Predictions of a model fitted to DFT for possibly hypothetical materials:

According to ML-r2SCAN with hybrid band edges, amorphous Ta0.9B0.1O2.4/MoS2 monolayer (remark: a learned potential made the glass; this method failed a lab check) has a conduction band offset ΔE_c (positive if lower in MoS2) of 1.1 eV. According to ML-r2SCAN with hybrid band edges, amorphous Hf0.7Sc0.3O1.35N0.34 on monolayer WS2 (remark: a learned potential made the glass; this method failed a lab check) has a conduction band offset ΔE_c (positive if lower in WS2) of 1.8 eV.